# Neural-network predictions for real and hypothetical materials (not calculations)

When amorphous Cr35Se44Te21 is calculated with ML-r2SCAN+rVV10 (remark: a learned potential made the glass), the elastic modulus is 34.7 GPa.
We ran an ML model of the study of adsorption in HSE06 (starting from r2SCAN+rVV10's structures) on the (001) face of SnLu2Se4 in P2/m, #10 and found that its HSE06 adsorption energy of O is 1.48 eV.
We ran ML-r2SCAN with HSE06 band edges on the point defect Cd_Be in CdBe2Se3 in Cc, #9 (in the growth regime where the defect forms most readily) (remark: further charges may be stable) and found that its formation energy for EF in the middle of the band gap is 0.27 eV.
We ran ML-r²SCAN on Ni2AsTe in P-6m2, #187 and found that its predicted energy band gap is 0.00 eV.